Estimates, from a fitted model

For each compound: ML-estimated bulk modulus [GPa]; ML-estimated volume per atom [Å³]
Sm0.96Ca0.04 (R-3m) | 35.7 33.7
AgSe2 | 56 22.7
CoEu2O4 (No. 139) | 141 13.00
RbI0.03Br0.97 | 13.9 41.1
La0.8Nd0.2H2 | 67 14.55
NdB4As2P3 | 116 15.02
PtGa3 | 116 16.81
Ag2AsGeO5 | 73 13.21
NiDy2Br2O9 | 72 13.98
Re0.995Si2W0.005 | 231 12.74
NbGaS2 (No. 187) | 64 18.53
CoSiFeAl | 200 11.27
PSiO | 28.9 17.69
SnBrF | 22.2 24.0
Al2Sr3F12 | 64 13.21
DyRh0.03Cr0.97O4 | 143 13.19
Ba2.55Sr0.45Sc4O9 (R-3m) | 127 14.39
Sn5IrSr | 66 25.3
Ga6MnS2 | 65 18.56
Pb2NiMnTi2O10 | 123 11.72
Ni2Zr3Ca0.26Br0.74 (No. 213) | 110 18.53
RbZnAs | 34.8 28.3
Ba2Sn2HgO7 | 132 15.03
PdSrO3 | 127 12.34